Estimated by a model fitted to DFT

We ran ML-predicted r2SCAN+rVV10 on Fm-3m Au(110)/P4mm BaTiO3(210) (remark: this method failed a lab check: work of separation) and found that its work of separation W_sep is 1.12 J/m^2. We ran ML-predicted r2SCAN+rVV10 on Pbca PdS2(001)/Pnma NdScO3(100) and found that its work of separation W_sep is 0.64 J/m^2. When the Bi(0001)/C49-structured TiSi2(001) interface is calculated with ML-predicted r2SCAN+rVV10 (remark: this method has passed no lab check, and failed one on pairs that react), the work of separation W_sep is 0.76 J/m^2. We ran ML-predicted r2SCAN+rVV10 on I4/mcm W2B(101)/P-421c Pd4Se(110) and found that its work of separation W_sep is 5.08 J/m^2. We ran ML-predicted r2SCAN+rVV10 on Pm-3n Nb3Sn(100)/C2/c BiVO4(010) (remark: this method failed a lab check: work of separation) and found that its work of separation W_sep is 2.67 J/m^2. We ran ML-predicted r2SCAN+rVV10 on Fm-3m NbN(100)/I4/mmm Rb2CaH4(001) (remark: this method failed a lab check: work of separation) and found that its work of separation W_sep is 0.59 J/m^2. When Cmcm Zr3AlN(010)/Fm-3m Ni(111) is calculated with ML-predicted r2SCAN+rVV10, the work of separation W_sep is 4.41 J/m^2. When the Au(001)/TiAl-terminated Ti3AlN(001) interface is calculated with ML-predicted r2SCAN+rVV10 (remark: this method has passed no lab check, and failed one on pairs that react), the work of separation W_sep is 3.18 J/m^2.